Machine-learning estimates, not calculations

Crystal & Theory & Remark & Work of separation [J m-2] \\
\hline
Au (111) on top of YAlO3 (100) & surrogate r2SCAN+rVV10 & this method failed a lab check: a work of adhesion's change between two substrates & 1 \\
P63/mmc Co(10-10) on P6/mmm AlB2(10-11) & surrogate r2SCAN+rVV10 & - & 4.2 \\
cubic Al (111) grown on tetragonal Co2B (110) & surrogate r2SCAN+rVV10 & - & 4.4 \\
orthorhombic BiGaO3 (001) grown on trigonal Si3N4 (10-10) & surrogate r2SCAN+rVV10 & - & 2.5 \\
trigonal CaMg2As2 (10-11) grown on tetragonal Sr2ZnN2 (110) & surrogate r2SCAN+rVV10 & - & 0.9 \\
orthorhombic Ru2Si (001) grown on hexagonal Ti (0001) & surrogate r2SCAN+rVV10 & - & 5.4 \\
Ni (001) on top of Ti5Si3 (10−10) & surrogate r2SCAN+rVV10 & this method has passed no lab check, and failed one on pairs that react & 5.2 \\
P63/mmc Hf(10-11) on P212121 BaSiO3(001) & surrogate r2SCAN+rVV10 & this method failed a lab check: work of separation & 1.5 \\
cubic HoTl (111) grown on cubic CeO2 (110) & surrogate r2SCAN+rVV10 & this method failed a lab check: work of separation & 2.3 \\
cubic Cs (110) grown on hexagonal Sr (0001) & surrogate r2SCAN+rVV10 & - & 0.4 \\
hexagonal SrPd5 (10-10) grown on hexagonal WN (0001) & surrogate r2SCAN+rVV10 & - & 4.4 \\
tetragonal Ba3SiO5 (110) grown on orthorhombic K2Se3 (010) & surrogate r2SCAN+rVV10 & - & 0.9 \\